Machine-learning estimates, not calculations

When Li on Al's site next to Y on Al's site in α-Al2O3 in R-3c is calculated with estimated HSE06, the pair binding energy (energy released on pairing) for E_F at the VBM is 0.43 eV. When a complex of a F dopant on a N site and a Mn dopant on a B site in hexagonal BN is calculated with surrogate HSE06 (remark: shallow levels aren't counted), the E(+1/0) - E_VBM is 3.12 eV. We ran ML-estimated HSE06 on Nb on In's site next to interstitial vanadium (V, which isn't a vacancy) in bixbyite In2O3 in Ia-3 and found that its pair binding energy (energy released on pairing) for Nb_{In}^{+2} + vanadium_{i}^{+1} ⇌ (Nb_{In}–vanadium_{i})^{+3} is -0.64 eV. When a complex of a Sn dopant on a Si site and a vacancy on the C sublattice in 4H-SiC is calculated with ML-estimated HSE06 (remark: shallow levels aren't counted), the E(+1/0) - E_VBM is 1.6 eV. When a complex of a Mg dopant on a Ti site and a Be interstitial in tetragonal SrTiO3 is calculated with ML-HSE06, the pair binding energy (energy released on pairing) for Mg_{Ti}^{0} + Be_{i}^{+2} ⇌ (Mg_{Ti}–Be_{i})^{+2} is 0.18 eV. When Mo on Hf's site next to Te on O's site in monoclinic HfO2 in P21/c is calculated with ML-HSE06 (remark: shallow levels aren't counted), the E(+1/0) - E_VBM is 3.13 eV. We ran ML-estimated HSE06 on B on In's site next to Mn on In's site in CuAu-I ordered InGaAs2 in P-4m2 (an ordered alloy) (remark: shallow levels aren't counted) and found that its E_CBM - E(0/−1) is 0.45 eV. We ran ML-predicted HSE06 on diffusion of interstitial Ag in C in Fd-3m (diamond-cubic, +1 charge state) and found that its migration barrier is 0.78 eV. We ran ML-HSE06 on a complex of a Li dopant on a Zr site and a Si dopant on a Zr site in monoclinic ZrO2 and found that its pair binding energy (energy released on pairing) for Li_{Zr}^{-1} + Si_{Zr}^{0} ⇌ (Li_{Zr}–Si_{Zr})^{-1} is 1.13 eV. When a complex of P on a lattice site and a Fe interstitial in Si is calculated with ML-HSE06 (remark: shallow levels aren't counted), the E(+2/+1) - E_VBM is 0.28 eV. When diffusion of interstitial Cr in GaAs (+2 charge state) is calculated with ML-r2SCAN, the migration barrier is 0.71 eV. We ran ML-predicted r2SCAN on diffusion of interstitial Cr in HfZrO4 in Pc (ordered ferroelectric, +1 charge state) and found that its migration barrier is 2.21 eV. We ran ML-HSE06 on Cu migration by the interstitial mechanism in MgO in Fm-3m (rock-salt, charge 0) and found that its migration barrier is 0.32 eV. When a complex of a Be dopant on an In site and a Cl dopant on a P site in InP is calculated with ML-estimated HSE06, the pair binding energy (energy released on pairing) for Be_{In}^{-1} + Cl_{P}^{0} ⇌ (Be_{In}–Cl_{P})^{-1} is 0.55 eV. When a complex of a Ca dopant on a Ga site and a La dopant on a Ga site in β-Ga2O3 in C2/m is calculated with ML-predicted HSE06, the pair binding energy (energy released on pairing) for neutral pair from neutral constituents is 0.3 eV. We ran ML-estimated HSE06 on a complex of a La dopant on a Ge site and a F interstitial in alpha-quartz GeO2 in P3121 and found that its pair binding energy (energy released on pairing) for neutral pair from neutral constituents is 1.68 eV. We ran ML-estimated HSE06 on B on La's site next to P on La's site in hexagonal La2O3 in P-3m1 and found that its pair binding energy (energy released on pairing) for B_{La}^{+3} + P_{La}^{+2} ⇌ (B_{La}–P_{La})^{+5} is 0.41 eV. When a complex of a Sc dopant on a Zn site and a Zr dopant on a Zn site in InGaZnO4 in P2/m (ordered alloy phase) is calculated with ML-predicted HSE06, the pair binding energy (energy released on pairing) for Sc_{Zn}^{+1} + Zr_{Zn}^{+2} ⇌ (Sc_{Zn}–Zr_{Zn})^{+3} is -0.45 eV. We ran surrogate HSE06 on a complex of a N interstitial and a Na interstitial in GaN and found that its pair binding energy (energy released on pairing) for N_{i}^{+1} + Na_{i}^{+1} ⇌ (N_{i}–Na_{i})^{+2} is -0.38 eV. When a complex of a Ga dopant on a Si site and a P dopant on a Si site in beta-Si3N4 is calculated with ML-estimated HSE06, the pair binding energy (energy released on pairing) for Ga_{Si}^{0} + P_{Si}^{+1} ⇌ (Ga_{Si}–P_{Si})^{+1} is 0.27 eV. When Si on Ge's site next to interstitial C in diamond-cubic Ge in Fd-3m is calculated with ML-HSE06, the pair binding energy (energy released on pairing) for E_F at the VBM is 0.39 eV. When Ar migration by the interstitial mechanism in LiTaO3 in R3c (rhombohedral, charge 0) is calculated with ML-predicted r2SCAN, the migration barrier is 0.94 eV. We ran surrogate HSE06 on a complex of a vacancy on the O sublattice and a Cl interstitial in ZnO (remark: shallow levels aren't counted) and found that its E(+3/+1) - E_VBM is 0.9 eV.